Thanks — so YbMg2Si2 [P-3m1] has an ML-estimated lattice thermal conductivity of 9.9 W/(m K), right?
Under ambient conditions, GdV5O14 has an ML-estimated indentation hardness of 4.35 GPa.
Inset: ZrHg3O2Br6; ML-estimated average atomic volume = 28 Å³.
At ambient conditions the ML-estimated band gap E_g of Mo0.08W0.92S2 is 1.99 eV.